ML-r²SCAN gives CaMn6Ge6 in Immm a K0 of 84 GPa.
an ML model of a learned potential predicts that AsSbTeSe glass (atomic ratio As:Sb:Te:Se = 29:5:48:18) has a density of 5.25 g/cm³.
ML-r2SCAN with HSE06's shift gives amorphous Sr70Y21Ir9 oxide (remark: a learned potential made the glass; this method failed a lab check) an estimated Tauc bandgap Eg of 3.52 eV.
ML-HSE gives Br5Te2Zr in C2/m an estimated energy band gap of 1.49 eV.
ML-LDA gives B4Os3RuY2 in I4/mmm an estimated energy band gap of 0.00 eV.
ML-r2SCAN+rVV10 with HSE06 band edges gives Sb(0001) on ZrO2(001) (tetragonal zirconia structure) an n-SBH of 1.40 eV.
an ML model of a dielectric-dependent hybrid + spin-orbit coupling predicts that NaTa0.5Sb0.5O3/Ba0.5Sr0.5TiO3 grown on NdScO3(001) (remark: this method failed a lab check) has a CBM of Ba0.5Sr0.5TiO3 relative to NaTa0.5Sb0.5O3 of -0.76 eV.
ML-r2SCAN with hybrid band edges gives the a-La0.9Mg0.1O1.45/GaN heterojunction (remark: a learned potential made the glass; this method failed a lab check) a CBM of La0.9Mg0.1O1.45 relative to GaN of 1.71 eV.